Output of a DFT surrogate for possibly hypothetical materials

ML-r²SCAN+rVV10 run on Rb2SnTe2Se (space group P-1) finished: effective mass of electrons = 0.84 m_0
ML-r²SCAN+U run on InGeMoO6 (space group P42nm) finished: effective mass of electrons = 3.6 m_0
ML-r2SCAN run on MgGaIrO5 (space group P4122) finished: effective mass of electrons = 7.1 m_0
ML-r²SCAN+rVV10 run on FrBaTaTe4 (space group P21/m) finished: effective mass of electrons = 1.06 m_0